Surrogate-model predictions

crystal & method & remark & result \\
\hline
Im-3m Cs(100) on Pm-3m BaZrO3(100) & surrogate r2SCAN+rVV10 & this method failed a lab check: work of separation & separation work 0.53 J m-2 \\
hexagonal Tb(0001)/cubic Yb(100) interface & surrogate r2SCAN+rVV10 & - & separation work 1.67 J m-2 \\
A15 Nb3Au(110)/cubic Laves phase HfMo2(100) interface & surrogate r2SCAN+rVV10 & - & separation work 5.01 J m-2 \\
hexagonal SrPd5(0001)/rhombohedral Sr3P2O8(0001) interface & surrogate r2SCAN+rVV10 & this method failed a lab check: work of separation & separation work 1.16 J m-2 \\
AgMg(110)/ZnGa2O4(001) (spinel structure) stack & surrogate r2SCAN+rVV10 & this method failed a lab check: a work of adhesion's change between two substrates & ideal work of separation (W_sep) 1.28 J m-2 \\
hexagonal MoC(11-20)/orthorhombic BaAg2(011) interface & surrogate r2SCAN+rVV10 & - & separation work 1.67 J m-2 \\
Re(0001)/C(110) (diamond structure) stack & surrogate r2SCAN+rVV10 & this method failed its lab check & ideal work of separation (W_sep) 5.39 J m-2 \\
B35 CoSn(0001)/trigonal SrMg2Sb2(0001) interface & surrogate r2SCAN+rVV10 & this method failed a lab check: work of separation & separation work 1.63 J m-2 \\